Estimated by a model fitted to DFT

{"formula": "α-Al2O3", "sg": "R-3c, No. 167", "case": "Zr–Y complex (Zr_{Al}–Y_{Al})", "xc": "ML-estimated HSE06 hybrid DFT", "remark": "shallow levels aren't counted", "(0/−1) defect level above the top of the valence band [eV]": 6.99}
{"formula": "quartz (SiO2)", "sg": "P3_221, No. 154", "case": "Mg–Ba complex (Mg_{Si}–Ba_{Si})", "xc": "surrogate HSE06 hybrid DFT", "remark": "shallow levels aren't counted", "(−1/−2) defect level above the top of the valence band [eV]": 3.8}
{"formula": "ZrO2", "sg": "P2_1/c, No. 14", "case": "diffusion of the B_{Zr}-V_{Zr} complex, monoclinic, 5- charge state", "xc": "ML-predicted r2SCAN meta-GGA", "migration barrier [eV]": 2.16}
{"formula": "polar orthorhombic HfO2", "sg": "Pca2_1, No. 29", "case": "vacancy–Cd complex (V_{Hf}–Cd_{Hf})", "xc": "ML-estimated HSE06 hybrid DFT", "complex binding energy for Fermi level at the conduction band minimum (> 0 is attractive) [eV]": -0.96}
{"formula": "alpha-quartz GeO2", "sg": "P3_121, No. 152", "case": "Ta–In complex (Ta_{Ge}–In_{Ge})", "xc": "surrogate HSE06 hybrid DFT", "complex binding energy for In_{Ge}^{•} + Ta_{Ge}^{•} ⇌ (In_{Ge}–Ta_{Ge})^{••} (> 0 is attractive) [eV]": -0.15}
{"formula": "4H-SiC", "case": "Cl–Bi complex (Cl_{C}–Bi_{C})", "xc": "ML-predicted HSE06 hybrid DFT", "complex binding energy for Bi_{C}′ + Cl_{C}^{×} ⇌ (Bi_{C}–Cl_{C})′ (> 0 is attractive) [eV]": 0.61}
{"formula": "GaN", "case": "Ta–Nb complex (Ta_{Ga}–Nb_{Ga})", "xc": "estimated HSE06 hybrid DFT", "complex binding energy for Fermi level at the conduction band minimum (> 0 is attractive) [eV]": 0.73}
{"formula": "AlN", "case": "Na–K complex (Na_{i}–K_{Al})", "xc": "estimated HSE06 hybrid DFT", "complex binding energy for Fermi level at the valence band maximum (> 0 is attractive) [eV]": -0.14}